## film of BaF2(111) [Fm-3m] on CaTe(100) [Fm-3m]
ML-r²SCAN+rVV10 with HSE06 band edges results
VBO (BaF2 relative to CaTe): -5.6 eV